## Y2GaTi2 [C2/m]
ML-DFT-r2SCAN results
unscreened plasma frequency: 1.54 eV